Surrogate-model predictions

When the Li_i-Co_i complex in α-Al2O3 in R-3c is calculated with ML-predicted hybrid DFT (HSE06), the E_bind (Co_i^{+3} + Li_i^{+1} → (Co_i–Li_i)^{+4}, positive means attraction) is -0.89 eV.

When Be on Hf's site next to interstitial Na in monoclinic HfO2 in P21/c is calculated with surrogate hybrid DFT (HSE06), the E_bind (Be_Hf^{0} + Na_i^{+1} → (Be_Hf–Na_i)^{+1}, positive means attraction) is 1.25 eV.

When the Zn_Ga-In_Ga complex in β-Ga2O3 is calculated with surrogate hybrid DFT (HSE06), the E_bind (In_Ga^{0} + Zn_Ga^{0} → (In_Ga–Zn_Ga)^{0}, positive means attraction) is 0.03 eV.

When the Cl_C-C_Si complex in zinc-blende SiC is calculated with ML-predicted hybrid DFT (HSE06), the E_bind (p-type limit, EF = Ev, positive means attraction) is 1.36 eV.

When the Cr_i-Va_O complex in cubic Sc2O3 in Ia-3 is calculated with estimated hybrid DFT (HSE06), the E_bind (Va_O^{+2} + Cr_i^{+3} → (Va_O–Cr_i)^{+5}, positive means attraction) is -1.32 eV.

We ran ML-predicted hybrid DFT (HSE06) on the W_La-W_La complex in hexagonal La2O3 and found that its E_bind (neutral defects, positive means attraction) is 1.3 eV.

When Li on B's site next to a vacancy of N in h-BN in P63/mmc is calculated with ML-hybrid DFT (HSE06), the E_bind (Li_B^{-1} + Va_N^{+1} → (Li_B–Va_N)^{0}, positive means attraction) is 4.6 eV.

When the C_Mo-As_Mo complex in 2H-MoS2 in P63/mmc is calculated with ML-predicted hybrid DFT (HSE06), the E_bind (As_Mo^{-1} + C_Mo^{0} → (As_Mo–C_Mo)^{-1}, positive means attraction) is 0.47 eV.